Sb(SO4)F3 (P212121, no. 19) was studied in ML-HSE06, where its estimated electronic band gap equals 5.1 eV.

zinc hydride (Cmcm, no. 63) was studied in ML-HSE06, where its estimated electronic band gap equals 2.9 eV.

Within ML-HSE06, SiSnGe3Sb3Te8 (P1, no. 1) is found to have an estimated electronic band gap of 0.2 eV.

Within ML-HSE06, Tl5SbSe4 (C2/m, no. 12) is found to have an estimated electronic band gap of 0.2 eV.